Ca$_8$Mn$_3$N$_8$ in C2/m by ML-r2SCAN -> bulk modulus B$_0$ 79 GPa
SrMn$_2$P$_2$ in I4/mmm by ML-r2SCAN -> bulk modulus B$_0$ 55 GPa
YAlSe$_3$ in Cmcm by ML-r2SCAN+rVV10 -> bulk modulus B$_0$ 64 GPa
Al$_5$Ta$_2$O$_{12}$ in C2/m by ML-r2SCAN -> bulk modulus B$_0$ 205 GPa